Machine-learned estimates follow: all values approximate what the named method would give, and none is a calculation or measurement. Some random noise has been added.

When Au(111) on FeB-type TiSi(001) with 6.4e14 fluorine atoms per square centimetre between them (remark: this method has passed no lab check, and failed one on pairs that react) is treated with ML-estimated r2SCAN+rVV10, the relaxed separation work (lower of the values for leaving the impurity on the film or on the substrate) is about 1.1 J m-2.
Method: ML-estimated r2SCAN+rVV10; property: work of separation; structure: the Au(111)/rock salt-type TiN(110) interface after the addition of hydrogen impurities at 4.6e14 cm⁻² (remark: this method has passed no lab check, and failed one on pairs that react); value: 1.9 J m-2.
If you need the relaxed adhesion energy (work per area to split the interface, minimized over which surface keeps the impurity) for a film of Ag(111) on rock salt-type TiN(001) with fluorine at a coverage of 3/4 ML at the interface (remark: this method has passed no lab check, and failed one on pairs that react), ML-estimated r2SCAN+rVV10 gives about 1.43 J m-2.
The ML-estimated r²SCAN data give the relaxed work of separation (impurity left on the energetically preferred surface) for a film of Au(111) on rock salt-type NbN(001) with a sheet density of 1.1e15 phosphorus atoms per cm² at the interface (remark: not checked against measurements) as 0.5 J m-2.
ML-estimated r2SCAN+rVV10 | the Co(0001)/wurtzite-type AlN(10$\bar{1}$0) interface with hydrogen at an areal density of 10.5 nm^-2 (remark: this method failed its lab check) | work of separation (relaxed, with the impurity staying on whichever surface gives the lower energy) | 1.5 J m-2
In the ML-estimated r2SCAN+rVV10 description of the Ag(111)/N-terminated ε-Fe2N-type Ta$_{2}$N(11$\bar{2}$1) boundary decorated with boron at 0.53 monolayer coverage (remark: this method has passed no lab check, and failed one on pairs that react), the relaxed separation work is about 1.43 J m-2.
Within the ML-estimated r²SCAN approximation, the separation energy per unit area (after relaxation, impurity kept on the side that minimizes the energy) for Pb(001)/TiO2-terminated cubic perovskite-type SrTiO$_{3}$(001) with 14.0 atoms of sulfur per square nanometre between film and substrate (remark: not checked against measurements) takes the value 0.07 J m-2.
Property: relaxed separation energy per unit area; system: Ti(0001) bonded to rock salt-type ScN(001) with boron at 5.0 atoms per nm² in between (remark: not checked against measurements); ML-estimated r²SCAN value: 2.8 J m-2.
Checked the ML-estimated r2SCAN+rVV10 relaxed work of adhesion for Ag(111) in contact with rutile-type SnO$_{2}$(100) across an interface containing a sheet density of 1.2e15 oxygen atoms per cm² (remark: this method failed a lab check: a work of adhesion's change between two substrates) and got about 0.60 J m-2.
Turning to Tl(0001)/C40-type TaSi$_{2}$(10$\bar{1}$1) with 12.2 atoms/nm² of manganese between film and substrate (remark: not checked against measurements), the ML-estimated r²SCAN work of separation after relaxation amounts to about 1.8 J m-2.
The value we adopt for the ML-estimated r²SCAN relaxed film-substrate work of separation of the Au(001)-on-HfO$_{2}$($\bar{1}$11) (baddeleyite type) interface carrying chlorine impurities at 3.4e14 cm⁻² (remark: not checked against measurements) is 0.3 J m-2.
The ML-estimated r2SCAN+rVV10 data give the relaxed work of separation (impurity left on the energetically preferred surface) for the Bi(0001)/MnP-type NiGe(011) junction incorporating 7.0e14 atoms/cm² of sulfur (remark: this method has passed no lab check, and failed one on pairs that react) as 0.6 J m-2.
In this work, the relaxed separation energy per unit area for a layer of Ag(111) on a substrate of rock salt-type TiN(110) with chlorine at a coverage of 0.85 ML sandwiched between them (remark: not checked against measurements) at the ML-estimated r²SCAN level is 1.3 J m-2.
The predicted relaxed adhesion energy (work per area to split the interface, minimized over which surface keeps the impurity) for the Cu(111)/Ru-terminated caesium chloride-type RuSi(111) interface with hydrogen at 9.8 atoms per nm² (remark: not checked against measurements), using ML-estimated r²SCAN, is about 2.26 J m-2.
The value we adopt for the ML-estimated r²SCAN relaxed adhesion energy (work per area to split the interface, minimized over which surface keeps the impurity) of NiAl(110) on FeSi-type CoSi(001) with 1.1e15 boron atoms per square centimetre trapped beneath the film (remark: not checked against measurements) is 2.20 J m-2.
Within ML-estimated r²SCAN, the relaxed work of separation (cost per unit area of detaching the film, with the impurity on the more favourable face) for Pd(001) bonded to delafossite-type PtCoO$_{2}$(01$\bar{1}$2) with 8.7e14 hydrogen atoms per square centimetre in between (remark: not checked against measurements) comes to about 1.39 J m-2.
In this work, the relaxed interfacial work of separation for Ba(110) on rock salt-type TiC(110) with a sheet density of 1.9e14 chlorine atoms per cm² between them (remark: not checked against measurements) at the ML-estimated r²SCAN level is 2.1 J m-2.
